Output of a DFT surrogate for materials that may not exist.

Calculations on Sr2ZnSbP (10-2) (space group No. 11) (from the bulk band edges) with ML-hybrid DFT (HSE06) yield an ionization potential of 3.39 eV.

With ML-HSE06 + SOC, we obtain for the Al0.125Ga0.875As0.875Sb0.125/Al0.375Ga0.625P interface grown on GaAs(001) (remark: this method failed a lab check) a hole barrier from the first layer into the second of 0.67 eV.

With ML-hybrid DFT (HSE06), we obtain for PrNd2Zn6Cd3O15 (space group Cmm2) (remark: 4f levels left out) a predicted band gap of 0.00 eV.

Calculations on the In0.375Al0.625P/AlSb interface grown on In0.25Al0.75As(001) with ML-HSE06 + SOC (remark: this method failed a lab check) yield a hole barrier from the first layer into the second of -1.25 eV.

Calculations on Sc and Se on each other's sites in Ca2CuScO3Se (space group No. 129) (charge: 0) with ML-DFT (r2SCAN) yield an energy to exchange two nearby atoms of 8.22 eV.

Calculations on Mn2GaB2 (space group No. 127) with ML-DFT (r2SCAN) yield a plasma frequency of 2.89 eV.

With ML-DFT (r2SCAN), we obtain for CuPd2Te4 (space group No. 12) a predicted band gap of 0.00 eV.

With ML-r²SCAN+rVV10, we obtain for amorphous silicon magnesium strontium oxide (Si0.63Mg0.26Sr0.11O1.63) (remark: a learned potential made the glass) a Young's modulus of 76 GPa.